The numbers that follow are not calculations or measurements: all are machine-learned estimates of what the specified method would give. Some random noise has been added.

The table lists the ML-estimated r²SCAN best-site segregation energy for substitutional Mg at the silicon (110) face beneath a layer of gold (remark: an idealized interface) as -3.5 eV.
Our ML-estimated HSE estimate of the trapping energy (energy released when the neutral cluster binds one more neutral interstitial) for the defect in Si-I made by adding an extra Ti atom between lattice sites to the Zn3V cluster is 2.04 eV.
Question: For the Cu_i defect attached to a vacancy decorated with two Zn on adjacent substitutional sites in diamond cubic Si (Fd-3m) (remark: all defects neutral), what is the interstitial-to-cluster binding energy in ML-estimated HSE? Answer: 2.7 eV.
In the ML-estimated HSE description of a Ru–P defect pair (Ru(i)–P(O)) in rutile germanium dioxide, the pairing energy (neutral pair from neutral constituents, positive if bound) is about 3.2 eV.
For Ag on Si's site next to interstitial O in ZrSiO4 (I41/amd), we find the ML-estimated HSE complex binding energy for neutral defects (positive = bound) to be 1.3 eV.
ML-estimated r²SCAN predicts the work of separation after relaxation for the nickel (001)/yttrium orthosilicate (001) stack with B at 2.1 atoms per nm² between the layers (remark: not checked against measurements) to be about 0.9 J/m^2.
In ML-estimated r²SCAN, the relaxed separation work associated with the interface between tin (100) and PdCoO2 (01-12) containing 3.9 atoms of B per square nanometre (remark: not checked against measurements) is 0.9 J/m^2.
The segregation energy (minimum dopant energy over interface sites minus its energy within the semiconductor) obtained with ML-estimated r²SCAN for the Cr interstitial at the boundary between silicon (110) and a film of Hf2Ga3 (remark: an idealized interface) is -3.1 eV.
When lead (001) deposited over 4.7 Si atoms per square nanometre on palladium silicide (10-11) (remark: not checked against measurements) is treated with ML-estimated r²SCAN, the work of separation (relaxed, with the impurity staying on whichever surface gives the lower energy) is about 0.8 J/m^2.
Within ML-estimated HSE, the association energy for neutral defects (> 0 is attractive) for an O–Pt defect pair (OAs–PtB) in cubic BAs (#216) comes to 2.9 eV.
If ML-estimated HSE is used for a nearest-neighbor Cuᵢ–Znᵢ pair in rutile GeO₂ (No. 136), the resulting binding energy Eb (energy cost of separating the pair) for neutral pair from neutral constituents is 0.13 eV.
Entry for antimony (0001) on scandium oxide (110) with 8.8 atoms/nm² of F between them (remark: this method failed a lab check: a work of adhesion's change between two substrates): ML-estimated r2SCAN+rVV10 relaxed interfacial work of separation = about 1.3 J/m^2.
For the iridium (111)/molybdenum diboride (01-12) interface with 4.6 atoms of N per square nanometre (remark: this method has passed no lab check, and failed one on pairs that react), the ML-estimated r2SCAN+rVV10 work of separation is 3.0 J/m^2.
